## DyPdSi (space group P-62m)
ML-r2SCAN results
remark: without LO-TO splitting
highest zone-center phonon frequency: 317 cm-1

## B4Bi6Ca5O20 (space group C2/m)
ML-r2SCAN+U results
remark: without LO-TO splitting
highest zone-center phonon frequency: 1323 cm-1

## GeIn12NiTm4 (space group P4/mmm)
ML-HSE06 results
remark: without LO-TO splitting
highest zone-center phonon frequency: 193 cm-1

## MgMnO2 (space group P2_1/m)
ML-r2SCAN+U+rVV10 results
remark: without LO-TO splitting
highest zone-center phonon frequency: 559 cm-1

## P3Sb3SiSn2Zn3 (space group R3m)
ML-r2SCAN+rVV10 results
remark: without LO-TO splitting
highest zone-center phonon frequency: 413 cm-1

## O9Ru2Sr5 (space group P321)
ML-r2SCAN results
remark: without LO-TO splitting
highest zone-center phonon frequency: 666 cm-1

## CuF6Mo (space group R-3)
ML-r2SCAN+U results
remark: without LO-TO splitting
highest zone-center phonon frequency: 573 cm-1

## LaPtZn4 (space group P-6)
ML-r2SCAN results
remark: without LO-TO splitting
highest zone-center phonon frequency: 204 cm-1

## YNbO4 (space group I41md)
ML-r2SCAN results
remark: without LO-TO splitting
highest zone-center phonon frequency: 817 cm-1

## Gd5O24Sc11 (space group P1)
ML-r2SCAN results
remark: without LO-TO splitting
highest zone-center phonon frequency: 668 cm-1

## anti-PbCl2-type rubidium sulphide
ML-r2SCAN+rVV10 results
remark: without LO-TO splitting
highest zone-center phonon frequency: 190 cm-1

## DyNiO4Pt (space group Cm)
ML-r2SCAN+U results
remark: without LO-TO splitting
highest zone-center phonon frequency: 664 cm-1

## RaGe4O9 (space group P-6c2)
ML-r2SCAN results
remark: without LO-TO splitting
highest zone-center phonon frequency: 937 cm-1

## CaO6Sn2Sr (space group Pmc2_1)
ML-r2SCAN results
remark: without LO-TO splitting
highest zone-center phonon frequency: 734 cm-1

## SnNI (space group R-3m)
ML-r2SCAN+rVV10 results
remark: without LO-TO splitting
highest zone-center phonon frequency: 762 cm-1

## AsC3Ta3Zr (space group I4/mmm)
ML-r2SCAN results
remark: without LO-TO splitting
highest zone-center phonon frequency: 687 cm-1

## Ce2HgSe5 (space group Pmm2)
ML-r2SCAN+rVV10 results
remark: without LO-TO splitting
highest zone-center phonon frequency: 216 cm-1

## Al2O6ScSr (space group P3m1)
ML-r2SCAN results
remark: without LO-TO splitting
highest zone-center phonon frequency: 751 cm-1

## InMo2O8Tl (space group Pnma)
ML-r2SCAN results
remark: without LO-TO splitting
highest zone-center phonon frequency: 985 cm-1

## Cr4MoO16Tc (space group Cmm2)
ML-r2SCAN+U+rVV10 results
remark: without LO-TO splitting
highest zone-center phonon frequency: 1007 cm-1

## Te9TiV2Zr3 (space group P-3c1)
ML-r2SCAN+U results
remark: without LO-TO splitting
highest zone-center phonon frequency: 234 cm-1

## B2Cr2Fe (space group C2)
ML-r2SCAN results
remark: without LO-TO splitting
highest zone-center phonon frequency: 733 cm-1

## GdN3SiSr (space group Cmce)
ML-r2SCANh results
remark: without LO-TO splitting
highest zone-center phonon frequency: 972 cm-1

## Ba4BeGa2Si2Te10 (space group Cmm2)
ML-r2SCAN+rVV10 results
remark: without LO-TO splitting
highest zone-center phonon frequency: 492 cm-1

## Fe2O9W2 (space group Cmc2_1)
ML-r2SCAN+U results
remark: without LO-TO splitting
highest zone-center phonon frequency: 995 cm-1

## Sc3Ge2Se6S4 (space group P1)
ML-r2SCAN+rVV10 results
remark: without LO-TO splitting
highest zone-center phonon frequency: 398 cm-1

## Ga2Te5 (space group I4/m)
ML-r2SCAN+rVV10 results
remark: without LO-TO splitting
highest zone-center phonon frequency: 236 cm-1

## BaBeO7V2 (space group P2_1/c)
ML-r2SCAN results
remark: without LO-TO splitting
highest zone-center phonon frequency: 1061 cm-1

## C4TaV3 (space group Pm-3m)
ML-r2SCAN results
remark: without LO-TO splitting
highest zone-center phonon frequency: 675 cm-1

## Mo2O12S3 (space group R-3)
ML-r2SCAN results
remark: without LO-TO splitting
highest zone-center phonon frequency: 1250 cm-1

## ScCrH2I5 (space group P-31m)
ML-r2SCAN+rVV10 results
remark: without LO-TO splitting
highest zone-center phonon frequency: 1460 cm-1

## BaLa2O5Pt (space group P4/mbm)
ML-r2SCAN results
remark: without LO-TO splitting
highest zone-center phonon frequency: 705 cm-1